Q: What does ML-r2SCAN+rVV10 give for P5H21C24S10 in Ama2, orthorhombic?
A: The me* is 4.7 m_0.